A fitted model's guesses for materials that may not exist.

crystal	symmetry	system	functional	remark	charge-state +1 formation energy (EF at the VB maximum) [eV]
Ga2Te5	Cmc21	interstitial H, in the growth that favours it most	ML-r²SCAN+rVV10 with HSE06 band edges	further charges may be stable	0.8
Y3Ga5O12 garnet	-	H in an interstitial position (H_i), at the allowed chemical potentials that minimize its formation energy	ML-r²SCAN with HSE06 band edges	further charges may be stable	-2.0
MgHgBe2S4	I-42m	substitutional N impurity at the S site (N_S), at the allowed chemical potentials that minimize its formation energy	ML-r²SCAN+rVV10 with HSE06 band edges	further charges may be stable	3.2
YBiHf2O7	Cc	H in an interstitial position (H_i), at the allowed chemical potentials that minimize its formation energy	ML-r²SCAN with HSE06 band edges	further charges may be stable	-1.6
BiInSe3	R3m	substitutional Si impurity at the In site (Si_In), at the allowed chemical potentials that minimize its formation energy	ML-r²SCAN+rVV10 with HSE06 band edges	further charges may be stable	0.2
V2FeRuAs2	Pm	substitutional Te impurity at the vanadium site (Te_V), at the allowed chemical potentials that minimize its formation energy	ML-r²SCAN with HSE06 band edges	further charges may be stable	0.9
Sr2GaSiP	P21/m	H in an interstitial position (H_i), at the allowed chemical potentials that minimize its formation energy	ML-r²SCAN+rVV10 with HSE06 band edges	further charges may be stable	0.6
CdSnP2	I-42d	substitutional Sb impurity at the Sn site (Sb_Sn), at the allowed chemical potentials that minimize its formation energy	ML-r²SCAN+rVV10 with HSE06 band edges	further charges may be stable	0.2
Si3Sb4	P-43m	H in an interstitial position (H_i), at the allowed chemical potentials that minimize its formation energy	ML-r²SCAN with HSE06 band edges	further charges may be stable	1.2
RbNa2BO3	Pmmn	substitutional F impurity at the O site (F_O), at the allowed chemical potentials that minimize its formation energy	ML-r²SCAN with HSE06 band edges	further charges may be stable	-1.6
Y2Si2O7	C2/m	substitutional F impurity at the O site (F_O), at the allowed chemical potentials that minimize its formation energy	ML-r²SCAN with HSE06 band edges	further charges may be stable	-3.1
double perovskite Sr2YTaO6	-	H in an interstitial position (H_i), at the allowed chemical potentials that minimize its formation energy	ML-r²SCAN with HSE06 band edges	further charges may be stable	-2.0
DyOF	R-3m	Hf on Dy's site, in the growth that favours it most	ML-r²SCAN with HSE06 band edges	further charges may be stable	-4.3
SrCuSbOSe2	P21/m	substitutional Nd impurity at the Sr site (Nd_Sr), at the allowed chemical potentials that minimize its formation energy	ML-r²SCAN with HSE06 band edges	further charges may be stable	0.0
Cu3BeO4	Pmn21	Be vacancy (V_Be), at the allowed chemical potentials that minimize its formation energy	ML-r²SCAN with HSE06 band edges	further charges may be stable	2.6
Ca5Sn2As6	Pbam	substitutional Nb impurity at the Sn site (Nb_Sn), at the allowed chemical potentials that minimize its formation energy	ML-r²SCAN+rVV10 with HSE06 band edges	further charges may be stable	0.9
CaFe2O4-type SrY2O4	-	Y self-interstitial (Y_i), at the allowed chemical potentials that minimize its formation energy	ML-r²SCAN with HSE06 band edges	further charges may be stable	2.4
BaSbO2F	Cmcm	antisite F on the O sublattice (F_O), at the allowed chemical potentials that minimize its formation energy	ML-r²SCAN with HSE06 band edges	further charges may be stable	-1.0
GeIrSe	P21	substitutional Cl impurity at the Se site (Cl_Se), at the allowed chemical potentials that minimize its formation energy	ML-r²SCAN with HSE06 band edges	further charges may be stable	0.5
SrGa2P2	P63/mmc	Ga vacancy (V_Ga), at the allowed chemical potentials that minimize its formation energy	ML-r²SCAN with HSE06 band edges	further charges may be stable	2.5
Gd3InO6	R-3	In self-interstitial (In_i), at the allowed chemical potentials that minimize its formation energy	ML-r²SCAN with HSE06 band edges	further charges may be stable	1.0
Al6MoO12	R-3	Al vacancy, in the growth that favours it most	ML-r²SCAN with HSE06 band edges	further charges may be stable	3.7
BaTe	Fm-3m	substitutional As impurity at the Te site (As_Te), at the allowed chemical potentials that minimize its formation energy	ML-r²SCAN+rVV10 with HSE06 band edges	further charges may be stable	0.7
Zn3BeSe4	P-43m	Se self-interstitial (Se_i), at the allowed chemical potentials that minimize its formation energy	ML-r²SCAN+rVV10 with HSE06 band edges	further charges may be stable	2.0